Estimates, from a fitted model

# ML-estimated lattice constant a [Å]; ML-estimated formation enthalpy [eV/atom]
Fm-3m Ni0.9Pt0.1, 5.31, -0.06
Fm3̄m Al₁₆Ni₇Ti₆, 9.3, -0.58
P4̄2₁m Fe₂GeNd₂O₇, 7.1, -2.61
R3̄m As₃Mg₄Rb, 4.38, -0.78
Pm3̄m AlBa₂O₆Ta, 6.8, -3.40
P6₃/mcm GdGeNO₂, 6.7, -2.23
I41/amd YYbV1.8P0.2O8, 7.4, -3.17
I4/mmm K₂Ga₂.₇Al₀.₃, 7.9, -0.21
Pm3̄m Au₃Y, 4.94, -0.65
Im-3m Yb4Mg6Ru7, 6.9, -0.20
I4/mmm BiN₂Zr₂, 3.53, -1.44
P6/mmm CeMn6Ge6, 5.23, -0.32
Fm3̄m Mn₂.₂₅Cr₀.₇₅Ni₂₀P₆, 9.8, -0.42
Fm3̄m Ga₃H₃K, 9.6, -0.18
Fm3̄m GaMg₂Sr, 7.8, -0.27
P6/mmm Fe₆RuSi₆, 5.59, -0.39